Values estimated by a neural network

Calculations on LaPO4(010) with a Fe(110) overlayer with ML-r²SCAN+rVV10 (remark: this method failed a lab check) yield a work of separation of 0.83 J/m². With ML-r²SCAN+rVV10, we obtain for SrF2(111) with a Cu(001) overlayer (remark: this method failed a lab check) a work of separation of 0.48 J/m². Calculations on YB2(10−11) with a Fe(110) overlayer with ML-r²SCAN+rVV10 (remark: this method failed a lab check) yield a work of separation of 3.39 J/m². Calculations on Tl(0001) on TeO2(100) (paratellurite structure) with ML-r²SCAN+rVV10 (remark: this method failed a lab check) yield a work of separation of 0.39 J/m². Calculations on Zr-ended Zr2SnC(0001) with an Au(001) overlayer with ML-r²SCAN+rVV10 (remark: this method failed a lab check) yield a work of separation of 4.33 J/m². Calculations on rutile-type SiO2(110) with a Cu3Au(111) overlayer with ML-r²SCAN+rVV10 (remark: this method failed a lab check) yield a work of separation of 0.80 J/m². Calculations on TiN(001) on PtCoO2(01−12) (delafossite structure) with ML-r²SCAN+rVV10 (remark: this method failed a lab check) yield a work of separation of 2.16 J/m². Calculations on LiCl(110) with a Na(110) overlayer with ML-r²SCAN+rVV10 (remark: this method failed a lab check) yield a work of separation of 0.27 J/m².